Calculated results with some random noise added

The complex formed by nitrogen on the oxygen site and fluorine on the oxygen site in monoclinic ZrO2 was studied in approximate hybrid DFT (HSE06), where its transition level above valence band (0/-1) equals 5.12 eV.